Rough figures, taken from calculations and perturbed at random

Calculations on Cd on Al's site in wurtzite AlN [P63mc] with approximate hybrid DFT (HSE06) yield a transition level above valence band (+1/0) of 0.71 eV.
With approximate hybrid DFT (HSE06), we obtain for a F-on-O substitution complexed with a F-on-O substitution in baddeleyite (ZrO<sub>2</sub>) (remark: at or just beyond a band edge in HSE06) a transition level above valence band (0/-1) of 5.43 eV.